Q: What does an ML model of a dielectric-dependent hybrid+SOC give for NaTaO3/Ba0.5Pb0.5TiO3 on KTaO3(001) (remark: this method failed a lab check)?
A: The VBM of NaTaO3 relative to Ba0.5Pb0.5TiO3 is -0.97 eV.

Q: What does an ML model of a dielectric-dependent hybrid+SOC give for K0.5Na0.5TaO3/Sr0.5Pb0.5HfO3 on SrTi0.5Ge0.5O3(001) (remark: this method failed a lab check)?
A: The VBM of K0.5Na0.5TaO3 relative to Sr0.5Pb0.5HfO3 is -1.22 eV.

Task: estimate the ML model of a dielectric-dependent hybrid+SOC result for β-Al0.75Ga1.25O3/β-Al0.5In0.25Ga1.25O3 on β-AlGaO3(001) (remark: this method failed a lab check).
Answer: VBM of β-Al0.75Ga1.25O3 relative to β-Al0.5In0.25Ga1.25O3 -0.18 eV

Task: estimate the ML model of a dielectric-dependent hybrid+SOC result for Ba0.5Pb0.5ZrO3/Ba0.5Pb0.5SnO3 on KTaO3(001) (remark: this method failed a lab check).
Answer: VBM of Ba0.5Pb0.5ZrO3 relative to Ba0.5Pb0.5SnO3 0.65 eV